# Learned estimates of DFT results for real and hypothetical materials (not first-principles results)

ML-r²SCAN run on (10-1) HfCoKS3 surface (P2_1/m, No. 11) finished: ionization potential (IP) = 3.1 eV
ML-r²SCAN run on (10-10) RbZn2BO3Cl2 surface (R32, No. 155) finished: ionization potential (IP) = 6.6 eV